| Crystal | Space group | System | Functional | Remark | Result |
|---|---|---|---|---|---|
| Pb$_3$Ta$_2$O$_8$ | R$\bar{3}$m, no. 166 | - | ML-r2SCAN+rVV10 | - | estimated band gap 3.21 eV |
| (10$\bar{1}$) GaTa$_3$N$_6$ surface | P2$_1$/m, no. 11 | from the bulk band edges | ML-HSE06 hybrid DFT | - | ionization potential 6.02 eV |
| LiSrAu2As2(01-12) | P-3m1 | - | ML-r2SCAN meta-GGA | - | adsorption energy of C by r2SCAN 3.90 eV |
| Pb$_2$ScTaO$_6$ | Fm$\bar{3}$m, no. 225 | scandium on the tantalum site ($\mathrm{Sc_{Ta}}$), in the growth that favours it most | ML-r2SCAN with HSE06 band edges | further charges may be stable | formation energy with Fermi level in mid gap -0.70 eV |
| amorphous Si$_{0.61}$Ta$_{0.39}$O$_{1.82}$N$_{0.25}$ | - | - | an ML model of a learned potential | - | density 4.25 g/cm³ |
| amorphous Si93Mg7 oxynitride with 27% N | - | - | ML-r2SCAN meta-GGA | a learned potential made the glass | estimated gap with tail states 3.76 eV |
| Ba$_2$SrGa$_2$P$_4$ | C2/m, no. 12 | at 300 K | ML-r2SCAN+rVV10 | - | isotopically pure lattice thermal conductivity 2.70 W/(m K) |
| amorphous Fe$_{80}$B$_{14}$Cr$_6$ | - | - | ML-r2SCAN meta-GGA | a learned potential made the glass | density 7.38 g/cm³ |
| (100) InPO$_2$(OH)$_2$ surface | C2/m, no. 12 | - | ML-r2SCAN+rVV10 | - | ionization potential 6.22 eV |
| I-42m Zr3GeO8(101) on P31c Si3As4(10-10) | - | - | ML-r2SCAN+rVV10 with HSE06 band edges | - | valence offset (film less substrate) -3.88 eV |
| Ni(111)/rock salt-structured BaO(001) | - | - | ML-r2SCAN+rVV10 with HSE06 band edges | - | electron barrier 1.43 eV |
| Pm-3m SrTiO3(100) on Fd-3m Si(110), fit 2 | - | - | ML-r2SCAN+rVV10 with HSE06 band edges | - | valence offset (film less substrate) -2.46 eV |
| YScO$_3$(100) (Pnma) on top of AlN(11$\bar{2}$0) (P6$_3$mc) | - | - | ML-r2SCAN+rVV10 | this method failed a lab check | work of separation 2.56 J/m² |
| MnSnF6 | Fm-3m | (100) surface, from the bulk band edges | ML-HSE06 hybrid DFT | - | ionization potential 8.75 eV |
| AlP$_{0.9375}$Sb$_{0.0625}$/GaP heterostructure on InP(001) | - | - | ML-HSE06 with spin–orbit coupling | this method failed a lab check | hole barrier from the first layer into the second -0.35 eV |
| Ti$_2$AlN(0001) (P6$_3$/mmc)/Ga$_4$GeO$_8$(20$\bar{1}$) (C2/m) contact | - | - | ML-r2SCAN+rVV10 with HSE06 band edges | this method failed a lab check | electron barrier 0.53 eV |
| AlB$_2$(10$\bar{1}$1) (P6/mmm) on top of PrBr$_3$(10$\bar{1}$0) (P6$_3$/m) | - | - | ML-r2SCAN+rVV10 | this method failed a lab check | work of separation 0.22 J/m² |
| Tb3H3W2Se6S4 | P-1 | - | ML-HSE06 hybrid DFT | 4f levels left out | estimated band gap 1.71 eV |
| Pb(001) on Si2N2O(010) (sinoite structure) | - | - | ML-r2SCAN+rVV10 | this method failed a lab check | work of separation 0.84 J/m² |
| amorphous Si80Y15B5 oxide | - | - | ML-r2SCAN+rVV10 | a learned potential made the glass | formation energy -3.07 eV/atom |
| (31$\bar{1}$) Cs$_2$MgSiO$_4$ surface | C2/m, no. 12 | - | ML-r2SCAN meta-GGA | - | ionization potential 3.91 eV |
| ZrAuMg$_2$ | Fm$\bar{3}$m, no. 225 | - | ML-r2SCAN meta-GGA | - | resistivity at 300 K 25.0 μΩ cm |
| amorphous Se$_{45}$Ge$_{44}$Te$_{11}$ | - | - | ML-r2SCAN+D3 | a learned potential made the glass | formation energy -0.11 eV/atom |
| amorphous B$_2$O$_3$-La$_2$O$_3$-ZrO$_2$ (33.1 mol% B$_2$O$_3$ and 24.4 mol% La$_2$O$_3$, balance ZrO$_2$) | - | - | ML-r2SCAN+rVV10 | a learned potential made the glass | formation energy -3.32 eV/atom |
| Ra$_2$Zn$_3$S$_5$ | C2, no. 5 | - | ML-r2SCANh | without LO-TO splitting | highest zone-center phonon frequency 362 cm⁻¹ |
| AlAs$_{0.8125}$P$_{0.1875}$/GaAs$_{0.1875}$P$_{0.8125}$ heterostructure on GaAs(001) | - | - | ML-HSE06 with spin–orbit coupling | this method failed a lab check | electron barrier from the first layer into the second 0.10 eV |
| Bi$_2$SbAs$_3$O$_{15}$ | P312, no. 149 | - | ML-r2SCAN+U | - | estimated band gap 1.71 eV |
| GaAs/In$_{0.375}$Al$_{0.375}$Ga$_{0.25}$P heterostructure on GaP(001) | - | - | ML-HSE06 with spin–orbit coupling | this method failed a lab check | hole barrier from the first layer into the second 0.77 eV |
| CaYAgS$_3$ | Cmcm, no. 63 | - | ML-HSE06 hybrid DFT | - | estimated band gap 2.63 eV |
| CdB4Sb4Te | Cm | - | ML-r2SCAN+rVV10 | - | shear modulus 56 GPa |
| Cu7Ge | Amm2 | - | ML-r2SCAN meta-GGA | - | resistivity at 300 K 7.1 μΩ cm |
| Ir$_6$OsZn | Fm$\bar{3}$m, no. 225 | - | ML-r2SCAN meta-GGA | - | shear modulus 190 GPa |